Learned estimates of DFT results.

| formula | space group | theory | volume [Å³/atom] |
|---|---|---|---|
| ordered Al₀.₇₅Ga₂.₂₅FeCu₂ | P6₃/mmc, #194 | ML-r2SCAN meta-GGA | 13.6 |